Estimates, from a fitted model

# ML-estimated C11 [gigapascals]; ML-estimated rigidity [GPa]; ML-estimated incompressibility [GPa]
TbPt2B2C | 316 90 220
Y10Ir1.06Cd2.94 (space group P63/mmc) | 88 28 56
ScMn₆Si₆ | 351 120 170
K₂Tm₂N₂O₇ | 89 23 51
Cd₇Rh₃ | 150 38 100
Mn₂.₃₉Co₀.₀₄Ga₀.₄₇Ca₀.₁₂Nd₁.₉₈Ge₃O₁₂ | 195 53 130
Lu₀.₃Mg₁.₇Ge | 126 49 58
TiNbMo | 261 55 180
Ni₅SnGa₄ | 187 46 140
Rb₃N | 17.8 3.3 10
Mn5Fe15Ge12 | 198 60 120
YCo₂B₂C | 307 80 190
In₀.₉₇₃O₀.₀₄Te₀.₉₆ | 45.7 16 30
ErHF₂ | 170 41 76
Mn0.8Pd0.2O2 | 293 90 170
TbTa₂AlNi₂ | 223 59 150
K₂TeHBr₇ | 19.3 5.8 13
CsGaSbClF₁₀ | 36.8 11 18
K₀.₉₈Mn₀.₀₂ | 4.29 1.0 3.4
Zn3Al2Si3O12 | 294 90 180
Sr3CoSb2Te9 | 58 16 35
K₂BiPdF₉ | 55 16 35
Mo5GeLa2 | 203 51 120
K₆Ni₂GeBr₁₂ | 24.6 6.9 15
CsZnF3 | 81 23 43
CaMn₅ | 103 45 72
Nb₀.₁Mo₀.₉ | 456 120 260
KNaMoO₄ | 67 18 35
Nb₂.₀₇Cr₀.₉₃ | 295 55 200
SrI₀.₁Cl₀.₉F | 89 25 54
HoRh2Mg2C | 189 49 120
YFe₂B₂C | 315 90 180